# A fitted model's guesses for possibly hypothetical materials (not simulated directly)

Q: What does ML-r²SCAN give for C2Fe4GaPt in #187?
A: The elastic modulus (E) is 235 GPa.

Task: estimate the ML-r²SCAN result for Mg3O20Si8Zn in #62.
Answer: elastic modulus (E) 93 GPa

Task: estimate the ML-r2SCAN+rVV10 result for C2H4Cl2Pt in #2.
Answer: elastic modulus (E) 15.4 GPa

Q: What does ML-r²SCAN give for NbCo2Pd in P21/c?
A: The elastic modulus (E) is 250 GPa.